crystalline HfNbN2 on amorphous ZrO2 by ML-r²SCAN (remark: a learned potential made the glass) => work of adhesion Wad for rigid separation 1.81 J m-2